ML estimates for real and hypothetical materials.

We ran ML-r2SCAN on Rb<sub>3</sub>Ti<sub>2</sub>NbCo<sub>3</sub>S<sub>9</sub> (P2<sub>1</sub>/m) and found that its predicted band gap is 0.00 eV.

We ran ML-HSE06 on C24H24Cl6Cu2N4O8 (P-1) and found that its electronic permittivity is 2.90.

When the MnAs(10-10)/SrS(100) interface is calculated with ML-r²SCAN+rVV10 with HSE06 band edges (remark: this method failed a lab check), the electron barrier is 2.21 eV.

We ran ML-PBEsol on the (010) surface of Mg<sub>5</sub>W<sub>2</sub>N<sub>7</sub> (Pnma) and found that its surface energy is 1.09 J/m2.

When the PdBi<sub>2</sub>/ZnO(0001) contact is calculated with ML-r²SCAN with HSE06 band edges (remark: this method failed a lab check), the electron barrier is -0.48 eV.

We ran ML-r²SCAN+rVV10 on K(111) on top of cubic GaN(111)A (remark: this method failed a lab check) and found that its work of separation is 1.16 J/m².

We ran ML-r²SCAN+rVV10 with HSE06 band edges on an Al(110) contact to MoSSe monolayer (S side down) (remark: this method failed a lab check) and found that its electron barrier is 0.27 eV.

When the InAs–In<sub>0.625</sub>Ga<sub>0.375</sub>As<sub>0.5625</sub>P<sub>0.4375</sub> heterointerface, strained to GaAs (001) is calculated with ML-HSE06 + spin-orbit coupling (remark: this method failed a lab check), the electron barrier from the first layer into the second is 0.37 eV.

When a calcium substitutional on yttrium (Ca<sub>Y</sub>) in YAG (Y<sub>3</sub>Al<sub>5</sub>O<sub>12</sub>) (Ia-3d) is calculated with ML-DD-RSH-CAM (remark: further charges may be stable), the transition level above valence band (0/-1) is 2.14 eV.

We ran ML-r2SCAN on TiB2 on ZnSe(001) and found that its interface energy is 1.81 J/m².

When zinc in platinum at 550 K is calculated with ML-r2SCAN, the free energy of segregation to grain boundaries is 0.01 eV.

When a-As<sub>6</sub>Te<sub>22</sub>Se<sub>72</sub> is calculated with ML-r²SCAN+rVV10 (remark: a learned potential made the glass), the formation energy is 0.09 eV/atom.

We ran ML-r²SCAN+rVV10 on the (11-22) surface of Ti<sub>5</sub>Sn<sub>3</sub>O (P6<sub>3</sub>/mcm) and found that its work function is 4.09 eV.

When the a-SiO<sub>2</sub>/thulium oxide/a-HfO<sub>2</sub> heterostructure with an interlayer cation sheet density of 3.6×10¹⁴ cm⁻² is calculated with ML-r2SCAN (remark: a learned potential made the glass; this method failed a lab check; the HfO2 is largely crystalline), the threshold shift is -0.244 V.

We ran ML-r²SCAN+rVV10 with HSE06 band edges on Mg<sub>2</sub>Sn(111) on top of ZnTe(110) and found that its valence offset (film less substrate) is 1.07 eV.

We ran ML-r²SCAN+rVV10 on Bi<sub>2</sub>GeS<sub>4</sub> (R-3m) (remark: without LO-TO splitting) and found that its highest zone-center phonon frequency is 276 cm-1.

When Cu2GaSbS4 (Pmn21) is calculated with ML-r2SCAN, the formation energy is -0.46 eV/atom.

We ran ML-r²SCAN+rVV10 on BaAcAuSe<sub>2</sub>Te (Cmcm) and found that its mean electron effective mass is 0.57 m_e.

We ran ML-r²SCAN+D3 on a-Ga<sub>13</sub>As<sub>87</sub> (remark: a learned potential made the glass) and found that its formation energy is -0.14 eV/atom.

We ran ML-r2SCAN on a dilute Cr solute in Sn (Fd-3m) and found that its heat of solution from its element is 1.82 eV.

We ran an ML model of a dielectric-dependent hybrid + spin-orbit coupling on LaSc0.5Lu0.5O3/Ca0.5Pb0.5ZrO3 on YInO3(001) (remark: this method failed a lab check) and found that its hole barrier from the first layer into the second is -0.78 eV.

When a nitrogen-on-beryllium antisite defect (N<sub>Be</sub>) in Mg<sub>2</sub>BeC<sub>3</sub>N<sub>6</sub> (P2<sub>1</sub>/c) is calculated with ML-r²SCAN with HSE06 band edges (remark: further charges may be stable), the transition level above valence band (0/-1) is 1.96 eV.

We ran ML-r2SCAN on Mg<sub>16</sub>OSe<sub>8</sub>S<sub>7</sub> (I-42m) and found that its electronic permittivity by r2SCAN is 4.07.

When a film of a-Hf<sub>0.8</sub>P<sub>0.2</sub>O<sub>1.9</sub> on GaN is calculated with ML-r²SCAN with hybrid band edges (remark: a learned potential made the glass; this method failed a lab check), the electron barrier is 2.42 eV.

We ran ML-HSE06 on a silicon substitutional on arsenic (Si<sub>As</sub>) in zinc germanium arsenide (ZnGeAs<sub>2</sub>) (I-42d) (remark: further charges may be stable) and found that its transition level above valence band (0/-1) is 0.06 eV.

When Ba0.5Ca0.5TiO3/LaScO3 on Ba0.5Sr0.5TiO3(001) is calculated with an ML model of a dielectric-dependent hybrid + spin-orbit coupling (remark: this method failed a lab check), the electron barrier from the first layer into the second is 2.72 eV.

We ran ML-r²SCAN+rVV10 with HSE06 band edges on CaGe<sub>2</sub>O<sub>5</sub>(010) on top of P(010) and found that its valence offset (film less substrate) is -4.10 eV.

We ran ML-r2SCAN on the (0001) surface of ThZn2 (P6/mmm) and found that its surface energy is 1.40 J/m2.

When a-Ge<sub>16</sub>Si<sub>11</sub>Sb<sub>34</sub>Te<sub>39</sub> is calculated with an ML model of a learned potential, the density is 5.37 g/cm³.

We ran ML-r²SCAN+rVV10 on CuGaSe<sub>2</sub>(101) on top of Ba<sub>5</sub>Ta<sub>4</sub>O<sub>15</sub>(0001) (remark: this method failed a lab check) and found that its work of separation is 0.31 J/m².

When Ba<sub>3</sub>Ra<sub>3</sub>Nb<sub>2</sub>Ir<sub>2</sub>O<sub>16</sub> (P2/c) is calculated with ML-r2SCAN, the electronic permittivity by r2SCAN is 6.63.

When Sr2SiO4 (Pna21) is calculated with ML-HSE06, the electronic permittivity is 2.94.